Estimated by a model fitted to DFT

{"formula": "m-HfO2", "case": "vacancy-Cu pair (V_Hf–Cu_i)", "xc": "ML-estimated HSE06 hybrid DFT", "binding energy (positive if they attract) (between neutral defects) [eV]": 6.87}